Cu₂Rb₂SSe in Amm2, No. 38
functional: ML-r2SCAN+rVV10
hole effective mass: 1.04 m_e

Ag2NpO4 in P2/m
functional: ML-r2SCAN
hole effective mass: 4.6 m_e

SeTeZn₂ in P4̄m2, No. 115
functional: ML-r2SCAN
hole effective mass: 0.50 m_e

Co₂F₇Ga in C222₁, No. 20
functional: ML-r2SCAN+U
hole effective mass: 35 m_e

K₂Se₆U₂V in C2/m, No. 12
functional: ML-r2SCAN+rVV10
hole effective mass: 4.3 m_e

SrFe4Au2I16 in P-1
functional: ML-r2SCAN+U+rVV10
hole effective mass: 3.8 m_e

As₃Ge₂PZn₂ in C2, No. 5
functional: ML-r2SCAN
hole effective mass: 0.308 m_e

CeS₃Sc in Pnma, No. 62
functional: ML-r2SCAN
hole effective mass: 28.9 m_e

CuPS₅Ti in P1, No. 1
functional: ML-r2SCAN+rVV10
hole effective mass: 1.81 m_e

C₁₂H₁₂N₂OS in P2₁, No. 4
functional: ML-r2SCAN+rVV10
hole effective mass: 8.4 m_e

K₅O₆Pu in C2/m, No. 12
functional: ML-r2SCAN
hole effective mass: 7.1 m_e

HgInSbSe₂ in P2₁/m, No. 11
functional: ML-r2SCAN+rVV10
hole effective mass: 0.35 m_e

Cr(O2)F2 in P-1
functional: ML-r2SCAN+rVV10
hole effective mass: 16.1 m_e

Ba6Na3SbAs16 in P31
functional: ML-r2SCAN+rVV10
hole effective mass: 2.03 m_e

CaMg₂O₁₂Y₆ in P6̄, No. 174
functional: ML-r2SCAN
hole effective mass: 4.3 m_e

H₂ILa₂P in P3̄m1, No. 164
functional: ML-r2SCAN
hole effective mass: 0.70 m_e